1. monoclinic Au5In [C2/m, monoclinic]: ML-r2SCAN meta-GGA cell volume per atom 18.1 Å^3/atom
2. In2Ga3Pt2Rh14 [P31m]: ML-r2SCAN meta-GGA localised surface plasmon Q factor (−ε1/ε2) for 633 nm light 0.52
3. tetragonal Y4Co2Ni3Ge8Rh3 [P-4m2, tetragonal]: ML-r2SCAN meta-GGA transverse elastic wave velocity vt 2.86 km s⁻¹
4. cubic RhC2 [Fm-3m, cubic]: ML-r2SCAN meta-GGA energy of the lowest plasmon mode 6.9 eV
5. Hf2ON2 [P1], F on O's site: ML-r2SCAN with HSE06 band edges (remark: further charges may be stable) donor ionization energy (0/+1) 0.00 eV
6. monoclinic Ca2Zn3In2 [C2/m, monoclinic]: ML-r2SCAN meta-GGA ε″ (interband, 0.75 eV) 46.3
7. rhombohedral Sc2AlCrO6 [R3, rhombohedral]: ML-r2SCAN+U and HSE06 max. thickness-shear k² 3.3 %
8. Ta3N2Ag [Pmmm]: ML-r2SCAN meta-GGA density of states at the Fermi level 0.322 per eV per atom